## V2UC2(0001) surface [No. 166]
ML-r2SCAN meta-GGA results
surface energy: 2.36 J/m²

## K2SeO3(0001) surface [No. 147]
ML-r2SCAN meta-GGA results
surface energy: 0.24 J/m²

## IrRuCoSi(100) surface [No. 129]
ML-r2SCAN meta-GGA results
surface energy: 2.14 J/m²

## NaGaTe2 [Fdd2], (011) surface
ML-r2SCAN+rVV10 results
surface energy: 0.35 J/m²